{"compound": "hexagonal MgSr₃Sb₂O₉", "space_group": "P6₃/mmc, no. 194", "system": "substitutional F on the O site (FO)", "method": "ML-r2SCAN with HSE06 band edges", "remark": "further charges may be stable", "acceptor ionization energy (−/0) [eV]": 3.73}
{"compound": "glassy Ta₀.₆₇Al₀.₂₁B₀.₁₂O₀.₉₅N₀.₈₁", "method": "ML-r2SCAN with HSE06's shift", "remark": "a learned potential made the glass; this method failed a lab check", "estimated Tauc band gap [eV]": 3.35}
{"compound": "orthorhombic MoCrB₄(100) surface", "space_group": "Pmma, no. 51", "method": "an ML model of the study of adsorption in HSE06 (starting from r2SCAN's structures)", "sulfur adsorption energy calculated with the HSE06 hybrid functional [eV]": -2.58}
{"compound": "glassy TiO₂-SiO₂-MgO (molar ratio 59:24:17)", "method": "ML-HSE06", "remark": "a learned potential made the glass", "estimated Eg including tail states [eV]": 4.14}
{"compound": "hexagonal YN(101̄0) surface", "space_group": "P6₃mc, no. 186", "method": "ML-r2SCAN", "specific surface energy [J/m²]": 1.36}
{"compound": "monolayer ZrSe2 on Ir(100)", "method": "ML-r2SCAN+rVV10", "ideal work of separation (unrelaxed) [J/m²]": 1.80}
{"compound": "Hg dissolved in Ru at 450 K", "method": "ML-r2SCAN", "intergranular segregation free energy [eV]": -0.92}
{"compound": "trigonal Bi₂SrBa₂", "space_group": "P3̄m1, no. 164", "method": "ML-r2SCAN+rVV10", "bulk modulus B0 [GPa]": 25.0}
{"compound": "V2AlC on c-BN(001)", "method": "ML-r2SCAN with HSE06 band edges", "remark": "this method failed a lab check", "n-SBH [eV]": 2.73}
{"compound": "GaPt on top of a-HfO₂", "method": "ML-r2SCAN", "remark": "a learned potential made the glass", "work of separation W_sep without relaxation [J/m²]": 1.25}
{"compound": "tetragonal TiAg₂CaS₄", "space_group": "I4̄2m, no. 121", "method": "ML-r2SCAN+rVV10", "bulk modulus B0 [GPa]": 56}
{"compound": "tetragonal ordered Hg₀.₂₅Cd₀.₇₅S", "space_group": "I4̄2m, no. 121", "system": "S antisite on the Cd site (SCd)", "method": "ML-HSE06", "remark": "further charges may be stable", "acceptor ionization energy (−/0) [eV]": 1.51}
{"compound": "orthorhombic BiLa₄SbN", "space_group": "Cmcm, no. 63", "method": "ML-PBEsol", "intrinsic resistivity at 300 K [μΩ·cm]": 111}
{"compound": "tetragonal Cd₂AuRh", "space_group": "P4/mmm, no. 123", "method": "ML-r2SCAN", "modulus of elasticity in shear [GPa]": 44.6}
{"compound": "Mo₃Tl on top of a-Al₂O₃", "method": "ML-r2SCAN", "remark": "a learned potential made the glass; this method failed a lab check", "EWF [eV]": 4.06}
{"compound": "triclinic Mo₇CrS₆Br₁₆Cl₂", "space_group": "P1̄, no. 2", "method": "ML-r2SCAN+U+rVV10", "hole mass [m₀]": 9.5}